Learned estimates of DFT results

Calculations on Li5BS4 (Pmmn) with ML-HSEsol (remark: without LO-TO splitting) yield a highest zone-center phonon frequency of 753 cm-1.
With ML-r2SCAN, we obtain for Hf5W3O19 (P-1) (remark: without LO-TO splitting) a highest zone-center phonon frequency of 941 cm-1.
Calculations on Hf2CuBi2AuS8 (Cm) with ML-r2SCAN (remark: without LO-TO splitting) yield a highest zone-center phonon frequency of 358 cm-1.
With ML-r2SCAN, we obtain for ZrCr8O26 (P-1) (remark: without LO-TO splitting) a highest zone-center phonon frequency of 1119 cm-1.
Calculations on Rb2KCo(CN)6 (C2/m) with ML-r2SCAN (remark: without LO-TO splitting) yield a highest zone-center phonon frequency of 2310 cm-1.
Calculations on Nb6SiSb (Pm-3) with ML-r2SCAN (remark: without LO-TO splitting) yield a highest zone-center phonon frequency of 277 cm-1.
With ML-r2SCAN, we obtain for LaBi3TeO8 (Cm) (remark: without LO-TO splitting) a highest zone-center phonon frequency of 680 cm-1.
Calculations on Li3IrO4 (C2/m) with ML-r2SCAN (remark: without LO-TO splitting) yield a highest zone-center phonon frequency of 706 cm-1.
Calculations on Hg2LaInSe4 (P3m1) with ML-r²SCAN+rVV10 (remark: without LO-TO splitting) yield a highest zone-center phonon frequency of 197 cm-1.
Calculations on ScAl3Te6 (P-31c) with ML-r²SCAN+rVV10 (remark: without LO-TO splitting) yield a highest zone-center phonon frequency of 395 cm-1.
With ML-r2SCAN, we obtain for K3GdSi2O7 (P63/mcm) (remark: without LO-TO splitting) a highest zone-center phonon frequency of 1078 cm-1.
With ML-r2SCAN, we obtain for K2Li14Pb3O14 (Immm) (remark: without LO-TO splitting) a highest zone-center phonon frequency of 670 cm-1.
With ML-r2SCAN, we obtain for BaTaSbO6 (P-31c) (remark: without LO-TO splitting) a highest zone-center phonon frequency of 719 cm-1.
With ML-r2SCAN, we obtain for LaAlN2 (Pna21) (remark: without LO-TO splitting) a highest zone-center phonon frequency of 751 cm-1.
With ML-r²SCANh, we obtain for Ca13Zr2TiO19 (P63) (remark: without LO-TO splitting) a highest zone-center phonon frequency of 686 cm-1.
Calculations on Nb2O5 (C2/c) with ML-r²SCANh (remark: without LO-TO splitting) yield a highest zone-center phonon frequency of 947 cm-1.